Estimates, from a fitted model

# ML-estimated band gap E_g [electron volts]; ML-estimated Debye temperature [K]; ML-estimated formation enthalpy [eV/atom]; ML-estimated thermal conductivity [W/(m K)]; ML-estimated bulk modulus [GPa]
Zr₀.₉₂Ti₀.₀₈O₂ (zirconium titanium oxide) | 4.39, 590, -3.7, 4.11, 176
Al₀.₉₆Ni₀.₀₄TaO₄ (aluminum nickel tantalum oxide) | 4.85, 580, -3.2, 3.27, 217
Rb₃Al₃Tl₂Br₁₄ (rubidium aluminum thallium bromide) | 4.09, 110, -1.5, 0.320, 10.0
K4W5O17 | 3.48, 290, -2.3, 1.94, 57
tetragonal AgYSe₁.₉₆Te₀.₀₄ (No. 122) | 1.78, 220, -1.4, 0.74, 54
Na4Sn3Se14 | 1.83, 180, -0.57, 0.91, 22.7
CsCu₂TeS₆ | 1.82, 210, -0.38, 0.77, 26.7
H10MgO9S | 7.25, 420, -1.4, 1.21, 27.5